Learned estimates of DFT results for materials that may not exist.

[ML-r²SCAN+rVV10] Pt(001) on Y2Si2O7(111) (thortveitite structure) (remark: this method failed a lab check): ideal work of separation = 1.09 J m-2
[ML-r²SCAN+rVV10] Rh(111) on NaCl(001) (rock salt structure) (remark: this method failed a lab check): ideal work of separation = 0.54 J m-2
[ML-r²SCAN+rVV10] Cr(110) deposited on ZrO2-ended BaZrO3(001) (remark: this method failed a lab check): ideal work of separation = 1.60 J m-2
[ML-r²SCAN+rVV10] Ag(001) deposited on Ta2C(01−12) (remark: this method failed a lab check): ideal work of separation = 2.69 J m-2
[ML-r²SCAN+rVV10] Pb(111) deposited on PbO(001) (remark: this method failed a lab check): ideal work of separation = 0.33 J m-2
[ML-r²SCAN+rVV10] Zr(0001) on WB(110) (α-MoB structure) (remark: this method failed a lab check): ideal work of separation = 4.40 J m-2
[ML-r²SCAN+rVV10] Au(111) deposited on Ti-ended Ti2SnC(0001) (remark: this method failed a lab check): ideal work of separation = 4.35 J m-2
[ML-r²SCAN+rVV10] Co(0001) deposited on VC(110) (remark: this method failed a lab check): ideal work of separation = 4.72 J m-2
[ML-r²SCAN+rVV10] Rh(001) on MoO2(−101) (tugarinovite structure) (remark: this method failed a lab check): ideal work of separation = 2.26 J m-2
[ML-r²SCAN+rVV10] NiAl(110) deposited on LaScO3(010) (remark: this method failed a lab check): ideal work of separation = 1.48 J m-2
[ML-r²SCAN+rVV10] Sr(001) deposited on Sr-ended SrHfO3(101) (remark: this method failed a lab check): ideal work of separation = 0.88 J m-2
[ML-r²SCAN+rVV10] Be(0001) deposited on RuO2(110) (remark: this method failed a lab check): ideal work of separation = 3.28 J m-2
[ML-r²SCAN+rVV10] K(110) deposited on ZnAl2O4(001) (remark: this method failed a lab check): ideal work of separation = 0.51 J m-2
[ML-r²SCAN+rVV10] Tl(0001) deposited on Sr-ended SrHfO3(101) (remark: this method failed a lab check): ideal work of separation = 0.60 J m-2
[ML-r²SCAN+rVV10] CuAu(101) deposited on KCl(001) (remark: this method failed a lab check): ideal work of separation = 0.40 J m-2
[ML-r²SCAN+rVV10] Cu(001) deposited on C54-type TiSi2(001) (remark: this method failed a lab check): ideal work of separation = 3.28 J m-2
[ML-r²SCAN+rVV10] Sr(001) deposited on MgO(110) (remark: this method failed a lab check): ideal work of separation = 1.42 J m-2
[ML-r²SCAN+rVV10] V(110) deposited on NbN(110) (remark: this method failed a lab check): ideal work of separation = 4.79 J m-2
[ML-r²SCAN+rVV10] Cu3Au(111) deposited on AlN(10−10) (remark: this method failed a lab check): ideal work of separation = 2.01 J m-2
[ML-r²SCAN+rVV10] Al3Sc(111) deposited on baddeleyite-type HfO2(111) (remark: this method failed a lab check): ideal work of separation = 1.15 J m-2
[ML-r²SCAN+rVV10] CuPd(110) deposited on Ta-ended tungsten carbide-type TaN(10−11) (remark: this method failed a lab check): ideal work of separation = 4.30 J m-2
[ML-r²SCAN+rVV10] Pb(111) deposited on SrHfO3(001) (remark: this method failed a lab check): ideal work of separation = 0.59 J m-2
[ML-r²SCAN+rVV10] Zn(0001) on LaOBr(001) (matlockite structure) (remark: this method failed a lab check): ideal work of separation = 0.28 J m-2
[ML-r²SCAN+rVV10] Cu3Au(111) deposited on corundum-type Ga2O3(11−20) (remark: this method failed a lab check): ideal work of separation = 1.14 J m-2